Estimated by a model fitted to DFT

Calculations on P6₃/m Nb₃S₄ (112̄0) on P3̄m1 titanium ditelluride (0001) with ML-predicted r²SCAN+rVV10 yield an ideal work of separation (W_sep) of 0.33 J m⁻². With ML-predicted r²SCAN+rVV10, we obtain for P6̄2m SrP (101̄0) on Pnma strontium zirconate (001) an ideal work of separation (W_sep) of 1.42 J m⁻². With ML-predicted r²SCAN+rVV10, we obtain for Pm3̄m ruthenium aluminide (100) on P2₁/c molybdenum dioxide (010) an ideal work of separation (W_sep) of 2.66 J m⁻². Calculations on F4̄3m gallium arsenide (100) on I4̄ CZTSe (001) with ML-predicted r²SCAN+rVV10 yield an ideal work of separation (W_sep) of 2.15 J m⁻². Calculations on P6̄m2 zirconium monotelluride (101̄0) on Cmce Ba₂PdF₆ (100) with ML-predicted r²SCAN+rVV10 (remark: this method failed a lab check: work of separation) yield an ideal work of separation (W_sep) of 0.71 J m⁻². Calculations on I4/mmm dysprosium oxytelluride (103) on P4̄m2 InGaAs₂ (100) [zincblende (110)] with ML-predicted r²SCAN+rVV10 yield an ideal work of separation (W_sep) of 0.65 J m⁻². With ML-predicted r²SCAN+rVV10, we obtain for P3̄1m ditantalum nitride (0001) on Im3̄m molybdenum (111) an ideal work of separation (W_sep) of 5.08 J m⁻². Calculations on P63/mmc PtSb(10-10) on Pm-3m TmMg(100) with ML-predicted r²SCAN+rVV10 yield an ideal work of separation (W_sep) of 2.87 J m⁻². Calculations on P4/mmm SrNb4O6(001) on Pnnm RuP2(010) with ML-predicted r²SCAN+rVV10 (remark: this method failed a lab check: work of separation) yield an ideal work of separation (W_sep) of 1.37 J m⁻². With ML-predicted r²SCAN+rVV10, we obtain for Pnma palladium monosilicide (101) on P4/mmm Ca₃BN₃ (110) (remark: this method failed a lab check: work of separation) an ideal work of separation (W_sep) of 1.47 J m⁻². Calculations on Pna21 BiInO3(100) on Pnma SrSnO3(001) with ML-predicted r²SCAN+rVV10 yield an ideal work of separation (W_sep) of 2.52 J m⁻². With ML-predicted r²SCAN+rVV10, we obtain for Pm3̄n trichromium silicide (100) on Pnnm copper diselenide (101) an ideal work of separation (W_sep) of 3.19 J m⁻². Calculations on Fm3̄m mercuric fluoride (111) on Fm3̄m rubidium chloride (100) with ML-predicted r²SCAN+rVV10 yield an ideal work of separation (W_sep) of 0.42 J m⁻². Calculations on P6₃mc cadmium sulfide (101̄0) on R3̄ chromium triiodide (0001) with ML-predicted r²SCAN+rVV10 yield an ideal work of separation (W_sep) of 0.25 J m⁻². With ML-predicted r²SCAN+rVV10, we obtain for Pm3̄m trinickel silicide (111) on Fm3̄m gold (100) an ideal work of separation (W_sep) of 3.02 J m⁻². With ML-predicted r²SCAN+rVV10, we obtain for Fm3̄m aluminum (110) on R3̄m NaInS₂ (101̄4) (remark: this method failed a lab check: work of separation) an ideal work of separation (W_sep) of 0.82 J m⁻². Calculations on Pm3̄m lanthanum hexaboride (111) on Fm3̄m potassium iodide (100) with ML-predicted r²SCAN+rVV10 (remark: this method failed a lab check: work of separation) yield an ideal work of separation (W_sep) of 0.44 J m⁻². Calculations on I4₁/a barium molybdate (101) on P4₂/mnm magnesium fluoride (101) with ML-predicted r²SCAN+rVV10 yield an ideal work of separation (W_sep) of 0.65 J m⁻². With ML-predicted r²SCAN+rVV10, we obtain for Im3̄m niobium (110) on P2₁/m hafnium trisulfide (001) (remark: this method failed a lab check: work of separation) an ideal work of separation (W_sep) of 3.08 J m⁻². Calculations on Cmcm YGe(001) on P63/mmc GaS(0001) with ML-predicted r²SCAN+rVV10 (remark: this method failed a lab check: work of separation) yield an ideal work of separation (W_sep) of 0.61 J m⁻². With ML-predicted r²SCAN+rVV10, we obtain for Pm-3m TmTl(111) on C2/m MnPS3(001) (remark: this method failed a lab check: work of separation) an ideal work of separation (W_sep) of 1.43 J m⁻². With ML-predicted r²SCAN+rVV10, we obtain for P63/mmc PtSn(10-10) on Pnma SrRuO3(010) an ideal work of separation (W_sep) of 1.49 J m⁻². With ML-predicted r²SCAN+rVV10, we obtain for P6₃/mmc Ti₂GaN (0001) on Pnma diniobium carbide (100) an ideal work of separation (W_sep) of 3.61 J m⁻². Calculations on R-3m CuAlO2(01-12) on F-43m YNiSb(100) with ML-predicted r²SCAN+rVV10 yield an ideal work of separation (W_sep) of 1.07 J m⁻².